Estimates from a network trained on simulations (not calculations)

With ML-r2SCAN, we obtain for tetragonal CaV$_{3}$Zn (I4mm, #107) a plasma frequency of 2.5 eV.